Machine-learning estimates for known or invented materials (not simulated directly)

* Ba<sub>3</sub>CdNb<sub>2</sub>O<sub>9</sub>(20-21) surface in #164, from the bulk band edges: ML-DFT-HSE06 ionization energy 6.21 eV
* Sr2InBi3Pt3O14 in P-1, (014) surface, from the bulk band edges: ML-DFT-r2SCAN ionization energy 5.26 eV
* KNaZrS<sub>3</sub>(001) surface in #15, from the bulk band edges: ML-DFT-HSE06 ionization energy 5.53 eV
* MgV<sub>2</sub>S<sub>6</sub>(100) surface in #60, from the bulk band edges: ML-DFT-r2SCAN ionization energy 6.17 eV
* GaMo<sub>4</sub>Se<sub>4</sub>S<sub>4</sub>(110) surface in #216, from the bulk band edges: ML-r2SCAN+rVV10 ionization energy 5.23 eV
* La<sub>2</sub>TbTiO<sub>6</sub>(010) surface in #26, from the bulk band edges: ML-DFT-r2SCAN (remark: 4f levels left out) ionization energy 2.61 eV
* H17C6SN5 in P21/m, (001) surface, from the bulk band edges: ML-DFT-HSE06 ionization energy 5.77 eV
* Sc<sub>2</sub>Ge<sub>2</sub>O<sub>7</sub>(110) surface in #15, from the bulk band edges: ML-DFT-r2SCAN ionization energy 7.96 eV